Estimates for ideal, clean interfaces

α-MoB(001)/cubic LaMg(100) stack by ML-estimated r2SCAN+rVV10 -> ideal work of separation 2.88 J/m^2
hexagonal TaSi2(0001)/cubic Cu3Au(111) stack by ML-estimated r2SCAN+rVV10 -> ideal work of separation 3.39 J/m^2
hexagonal Hf2S(0001)/zinc-blende ZnTe(111)A stack by ML-estimated r2SCAN+rVV10 (remark: this method failed a lab check: work of separation) -> ideal work of separation 1.99 J/m^2
cubic V3Sb(100)/cubic GaP(100) stack by ML-estimated r2SCAN+rVV10 (remark: this method failed a lab check: work of separation) -> ideal work of separation 3.22 J/m^2
cubic LaRu2(100)/fcc Al(111) stack by ML-estimated r2SCAN+rVV10 -> ideal work of separation 3.62 J/m^2
tetragonal MoSi2(001)/cubic GaN(110) stack by ML-estimated r2SCAN+rVV10 (remark: this method failed a lab check: work of separation) -> ideal work of separation 2.93 J/m^2
fcc Pt(110)/orthorhombic La3TaO7(110) stack by ML-estimated r2SCAN+rVV10 (remark: this method failed a lab check: work of separation) -> ideal work of separation 1.61 J/m^2
cubic TaN(100)/cubic ScPd3(100) stack by ML-estimated r2SCAN+rVV10 -> ideal work of separation 2.81 J/m^2
P63/mmc Mg(0001) on Fd-3m Pd13Te3(111) by ML-estimated r2SCAN+rVV10 -> ideal work of separation 3.29 J/m^2
orthorhombic In4Se3(010)/chalcopyrite MgGeAs2(001) stack by ML-estimated r2SCAN+rVV10 -> ideal work of separation 0.57 J/m^2
R-3m NaErS2(10-14) on P-43m Cu3NbSe4(110) by ML-estimated r2SCAN+rVV10 -> ideal work of separation 0.69 J/m^2
TiAl(101) coating on SrMoO3(110) by ML-estimated r2SCAN+rVV10 (remark: this method has passed no lab check, and failed one on pairs that react) -> ideal work of separation 2.78 J/m^2
fcc Co(110)/cubic BaNbO3(110) stack by ML-estimated r2SCAN+rVV10 -> ideal work of separation 1.96 J/m^2
hexagonal Tc(10-11)/hexagonal BaNiO3(11-20) stack by ML-estimated r2SCAN+rVV10 (remark: this method failed a lab check: work of separation) -> ideal work of separation 2.3 J/m^2
C2/m TaTe2(20-1) on Fm-3m Ir(100) by ML-estimated r2SCAN+rVV10 -> ideal work of separation 1.84 J/m^2
P63/mmc Zn(0001) on I4/mcm TiSb2(101) by ML-estimated r2SCAN+rVV10 -> ideal work of separation 1.14 J/m^2
orthorhombic YGe(001)/orthorhombic HfSi2(010) stack by ML-estimated r2SCAN+rVV10 -> ideal work of separation 2.24 J/m^2
I41/amd YSi2(001) on Pm-3m TlCl(100) by ML-estimated r2SCAN+rVV10 (remark: this method failed a lab check: work of separation) -> ideal work of separation 0.42 J/m^2
cubic YH2(110)/fcc Cu(100) stack by ML-estimated r2SCAN+rVV10 -> ideal work of separation 1.95 J/m^2
tetragonal Bi2O2Te(103)/cubic ZnSe(110) stack by ML-estimated r2SCAN+rVV10 -> ideal work of separation 0.51 J/m^2
MAX-phase Ti2AlN(0001)/cubic LaZn(100) stack by ML-estimated r2SCAN+rVV10 -> ideal work of separation 3.47 J/m^2
bcc Cr(111)/orthorhombic SrCaGe(001) stack by ML-estimated r2SCAN+rVV10 (remark: this method failed a lab check: work of separation) -> ideal work of separation 1.61 J/m^2
cubic NbO(110)/hexagonal NbSi2(0001) stack by ML-estimated r2SCAN+rVV10 -> ideal work of separation 2.55 J/m^2
C49 ZrSi2(001)/rutile RuO2(100) stack by ML-estimated r2SCAN+rVV10 -> ideal work of separation 4.14 J/m^2